| formula | symmetry | functional | ε_s |
|---|---|---|---|
| NiNaPO₄ | Pnma, #62 | ML-r2SCAN+U and HSE06 | 6.8 |
| Ca₂Sr₃O₅ | P-3m1, #164 | ML-r²SCAN | 16.1 |
| Ni₅P₆TeO₂₄ | R3, #146 | ML-r2SCAN+U and HSE06 | 9.5 |
| WVMn₂O₆ | P1, #1 | ML-r2SCAN+U and PBEsol+U | 27.7 |
| TiMgO₃ | Cmcm, #63 | ML-r²SCAN | 89 |
| LiZn4Sb3O12 | R3 | ML-r²SCAN | 12.7 |
| GeSe₃S | Pbcm, #57 | ML-r2SCAN and r2SCAN+rVV10 | 7.9 |
| In₁₉AuBi₁₂O₄₈ | P1, #1 | ML-PBE0 | 25.3 |